glassy Nb-Ca-O (cation ratio Nb:Ca = 70:30)
functional: ML-r2SCAN+rVV10
remark: a learned potential made the glass
formation energy E_f: -3.0 eV atom⁻¹